Crystal	Symmetry	Case	Functional	Remark	Result
YAgSn	P63mc	(10-12) surface	ML-r²SCAN	-	r²SCAN ΔE_ads(Cl) -2.93 eV
NaAs15	P-1	(1-10) surface, from the bulk band edges	ML-HSE06	-	ionization energy 4.88 eV
amorphous SiO2/HfO2 with an oxide layer of 75% Pm and 25% Ce	-	-	ML-r²SCAN	a learned potential made the glass; this method failed a lab check; the HfO2 is largely crystalline	threshold-voltage change (ΔVTH) -0.526 V
amorphous 72.5SnO2–17Ga2O3–10.5TiO2 (mol%)	-	-	ML-r²SCAN	a learned potential made the glass	low-frequency dielectric constant 14.4
junction between In0.375Ga0.625As0.4375Sb0.5625 and AlxGa1−xSb (x = 0.1875) (substrate: ZnTe(001))	-	-	ML-HSE06+SOC	this method failed a lab check	valence band offset ΔEv (positive if lower in Al0.1875Ga0.8125Sb) -0.13 eV
cubic Ag1 Au1 Ba1 Sr1	F-43m, cubic	-	ML-r²SCAN	-	modulus of rigidity (G) 14.4 GPa
2L-RhCoI4	-	-	ML-r2SCAN+rVV10	this method failed a lab check	interfacial work of separation 0.247 J m⁻²
LaSbO4	P21/c	-	ML-r2SCAN+rVV10, without spin-orbit coupling, over all directions	-	average electron effective mass 0.57 m₀
amorphous Sc44Hf32Ti24 oxide	-	-	ML-r²SCAN	a learned potential made the glass	low-frequency dielectric constant 22.1
trigonal La1 O8 P2 Y1	P-3m1, trigonal	-	ML-r²SCAN	-	average electron effective mass 3.1 m₀
CsCe2Br7	Pnma	-	ML-r2SCAN+U+rVV10	-	valence-band hole effective mass 38 m₀
cubic PbS(100) grown on rhombohedral Ca2PI(0001)	-	-	ML-r2SCAN+rVV10 with HSE06 band edges	-	valence band offset ΔEv (positive if lower in Ca2PI) 1.22 eV
a-Ge17Ga3Te80	-	-	ML-r2SCAN+rVV10	a learned potential made the glass	ΔE_form 0.06 eV/atom
amorphous SiO2–HfO2 dielectric stack incorporating a layer of Na–Sn–O with cation fractions of 50% Na and 50% Sn	-	-	ML-r²SCAN	a learned potential made the glass; this method failed a lab check; the HfO2 is largely crystalline	threshold-voltage change (ΔVTH) -0.837 V
cubic Nb3Ge(110)/tetragonal BaSrTi2O6(100) [perovskite (110)] interface	-	-	ML-r2SCAN+rVV10	this method failed a lab check	separation work 2.38 J m⁻²
(11-1)-oriented monoclinic Ca3 Ga2 Sr2 surface	C2/m, monoclinic	-	ML-r²SCAN	-	E_surf 0.53 J m⁻²